Estimated by a model fitted to DFT

crystal; functional; remark; result
hexagonal Mg (0001)/hexagonal Si3N4 (10-10); ML-predicted r²SCAN+rVV10; this method failed a lab check: work of separation; work of interfacial separation 2.4 J/m²
L12 CuAu3 (111)/TiSi2 (010) [Fddd]; ML-predicted r²SCAN+rVV10; -; work of interfacial separation 2.8 J/m²
cubic LaPb3 (100)/cubic MgS (100); ML-predicted r²SCAN+rVV10; this method failed a lab check: work of separation; work of interfacial separation 0.6 J/m²
B2 YAg (111)/cubic C (100); ML-predicted r²SCAN+rVV10; this method failed a lab check: work of separation; work of interfacial separation 3.2 J/m²
F-43m ZnSe(110) on P21/m TiS3(10-1); ML-predicted r²SCAN+rVV10; -; work of interfacial separation 0.3 J/m²
Cu3Au(111) on Ti-ended Ti3SiC2(0001) (312 MAX structure); ML-predicted r²SCAN+rVV10; this method has passed no lab check, and failed one on pairs that react; work of separation (WoS) 4.1 J/m²
fcc Ni (110)/monoclinic Co2Al9 (001); ML-predicted r²SCAN+rVV10; -; work of interfacial separation 4.6 J/m²
F-43m LiAlGe(110) on F-43m ScNiSb(110); ML-predicted r²SCAN+rVV10; -; work of interfacial separation 2.2 J/m²